To the reader: each result here is what a machine-learned model estimates the named functional would give, not a calculation or measurement. Some random noise has been added.

If ML-r2SCAN is used for an extra W atom between lattice sites at the interface of Ge(110) with an overlayer of PtSi (MnP type) (remark: an idealized interface), the resulting solute segregation energy (energy with the dopant at its preferred interface site less that with it in the semiconductor) is about -3.5 eV.
Note on the Ti_i defect at the Sc/Ge(001) interface (remark: an idealized interface): best-site segregation energy with ML-r2SCAN is -1.2 eV.
For one Cr atom in an interstitial position at the junction of Hf5Ge3 (Mn5Si3 type) and Si(111) (remark: an idealized interface), the segregation energy per atom (most stable interface position minus a position inside the semiconductor) at the ML-r2SCAN level of theory is -2.6 eV.
In the ML-r2SCAN description of the amorphous Zr0.6Tm0.4O1.54N0.17/Si(001) interface with the Be-on-Si substitution (remark: an idealized interface; a learned potential made the glass), the segregation energy (energy change on moving the dopant from inside the semiconductor to its most stable interface site) is -0.4 eV.
The interfacial dopant segregation energy for the Te_Si substitutional defect at the interface between Sc and SiGe(110) (remark: an idealized interface), according to ML-r2SCAN, is -3.7 eV.
Using ML-r2SCAN, we find that the interface segregation energy for one Mo atom in an interstitial position at the interface of Si(001) with an overlayer of amorphous Sc0.6La0.4O1.5 (remark: an idealized interface; a learned potential made the glass) is 0.1 eV.
Using ML-r2SCAN, we find that the best-site segregation energy (interface minus semiconductor interior) for an extra Ta atom between lattice sites at the boundary between Si(110) and a film of NiP3 (remark: an idealized interface) is -2.1 eV.
[ML-r2SCAN] The best-site segregation energy (interface minus semiconductor interior) for one Mg atom in place of a host Si atom at the interface of Si(001) with an overlayer of amorphous Ga0.7La0.3O1.5 (remark: an idealized interface; a learned potential made the glass) is -1.19 eV.
Going by ML-r2SCAN, the interface segregation energy for a single Na interstitial at the Ta2B/Si(111) interface (remark: an idealized interface) should be -1.7 eV.
